Predictions of a model fitted to DFT for materials that may not exist (not calculations):

At the ML-r²SCAN level, amorphous Co₈₁B₁₃P₆ alloy (remark: a learned potential made the glass) shows a density of 8.33 g/cm³. At the ML-r²SCAN level, AlNiAu₂ in P4mm, #99 shows a shear modulus of 34.7 GPa. At the ML-r2SCAN+D3 level, amorphous Ge29Si14As21Te36 (remark: a learned potential made the glass) shows a formation energy of 0.07 eV/atom. At the ML-r²SCAN level, a neutral Bi vacancy in BiTlO4 in Cmmm (Bi-rich) shows a defect formation energy of 8.07 eV.